Estimates for ideal, clean interfaces

Q: What does estimated r2SCAN+rVV10 give for the tetragonal MnO2(100)/rhombohedral Ca2AsI(0001) interface?
A: The work of separation is 0.52 J/m².

Task: estimate the estimated r2SCAN+rVV10 result for the MAX-phase Zr2InN(0001)/MAX-phase Ti2AlN(0001) interface.
Answer: work of separation 4.21 J/m²

Task: estimate the estimated r2SCAN+rVV10 result for the rhombohedral Bi2Te2Se(0001)/hexagonal AlN(11-20) interface.
Answer: work of separation 0.46 J/m²

Task: estimate the estimated r2SCAN+rVV10 result for the tetragonal Ti2N(210)/hexagonal PtSb(10-10) interface.
Answer: work of separation 3.19 J/m²